Ba3AlN3 in C2/m, N vacancy by ML-DD-RSH-CAM (remark: further charges may be stable) -> charge-state transition level (0/+) referenced to the VBM 2.25 eV
LaKTe$_2$ in R$\bar{3}$m, La-site Zr by ML-r2SCAN+rVV10 with HSE06 band edges (remark: further charges may be stable) -> charge-state transition level (0/+) referenced to the VBM 1.61 eV
PtBa$_4$S$_3$ in I4/mmm, Pt-site Pd by ML-HSE (remark: further charges may be stable) -> charge-state transition level (0/+) referenced to the VBM 0.59 eV
GaCuSr$_2$O$_3$S in P4/nmm, O-site C by ML-HSE (remark: further charges may be stable) -> charge-state transition level (0/+) referenced to the VBM 0.59 eV
MgNiO2 in C2/m, N on O's site by ML-r2SCAN with HSE06 band edges (remark: further charges may be stable) -> charge-state transition level (0/+) referenced to the VBM 0.84 eV
PrBO3 in Pnma, Al on B's site by ML-r2SCAN with HSE06 band edges (remark: further charges may be stable; 4f levels left out) -> charge-state transition level (0/+) referenced to the VBM 0.96 eV
BeK$_2$SiS$_4$ in I$\bar{4}$, Be monovacancy by ML-r2SCAN with HSE06 band edges (remark: further charges may be stable) -> charge-state transition level (0/+) referenced to the VBM 0.66 eV
HfAuBiTe$_4$ in Cc, Au monovacancy by ML-r2SCAN with HSE06 band edges (remark: further charges may be stable) -> charge-state transition level (0/+) referenced to the VBM 0.01 eV
TlRe3Se4Cl2 in P-1, Se vacancy by ML-r2SCAN+rVV10 with HSE06 band edges (remark: further charges may be stable) -> charge-state transition level (0/+) referenced to the VBM 0.44 eV
AuAsO$_4$ in C2/c, As-site Mo by ML-r2SCAN with HSE06 band edges (remark: further charges may be stable) -> charge-state transition level (0/+) referenced to the VBM 2.16 eV
SrSiN$_2$ in P2$_1$/c, Sr-site La by ML-HSE (remark: further charges may be stable) -> charge-state transition level (0/+) referenced to the VBM 3.45 eV
TiNa$_2$O$_3$ in Cmcm, O monovacancy by ML-HSE (remark: further charges may be stable) -> charge-state transition level (0/+) referenced to the VBM 3.80 eV
LiMgSiSn$_2$S$_5$ in C2/m, S on the Li site by ML-HSE (remark: further charges may be stable) -> charge-state transition level (0/+) referenced to the VBM 0.44 eV
NbLiO$_2$ in R3m, H in an interstitial position by ML-DD-RSH-CAM (remark: further charges may be stable) -> charge-state transition level (0/+) referenced to the VBM 1.85 eV
TiGa$_4$S$_8$ in C2/m, Ga-site Si by ML-r2SCAN with HSE06 band edges (remark: further charges may be stable) -> charge-state transition level (0/+) referenced to the VBM 1.09 eV
SrRa$_3$Te$_4$ in Cmmm, Te interstitial by ML-r2SCAN+rVV10 with HSE06 band edges (remark: further charges may be stable) -> charge-state transition level (0/+) referenced to the VBM 0.30 eV
GeS$_2$ in I4$_1$/acd, Ge-site Zn by ML-DD-RSH-CAM (remark: further charges may be stable) -> charge-state transition level (0/+) referenced to the VBM 0.86 eV
TiBa$_2$Se$_4$ in P2$_1$/m, Se-site F by ML-HSE (remark: further charges may be stable) -> charge-state transition level (0/+) referenced to the VBM 1.94 eV
CeLaK$_2$S$_4$ in P2/m, Ce-site Y by ML-HSE (remark: further charges may be stable) -> charge-state transition level (0/+) referenced to the VBM 1.69 eV
ordered In$_{1.5}$Al$_{0.5}$O$_3$ in R$\bar{3}$, Al monovacancy by ML-r2SCAN with HSE06 band edges (remark: further charges may be stable) -> charge-state transition level (0/+) referenced to the VBM 1.38 eV
PdGeO4 in C2/m, interstitial O by ML-DD-RSH-CAM (remark: further charges may be stable) -> charge-state transition level (0/+) referenced to the VBM 1.72 eV
ScOI in Pmmn, I interstitial by ML-r2SCAN+rVV10 with HSE06 band edges (remark: further charges may be stable) -> charge-state transition level (0/+) referenced to the VBM 1.30 eV
Ba$_3$SbN in P6$_3$/mmc, Ba-site La by ML-r2SCAN+rVV10 with HSE06 band edges (remark: further charges may be stable) -> charge-state transition level (0/+) referenced to the VBM 1.44 eV